Estimated by a model fitted to DFT

cubic RuAl(111)/bcc Na(100) stack by ML-estimated r2SCAN+rVV10 => W_sep 1.7 J/m²
tetragonal Sn(100)/monoclinic Pt6Si5(001) stack by ML-estimated r2SCAN+rVV10 => W_sep 2.07 J/m²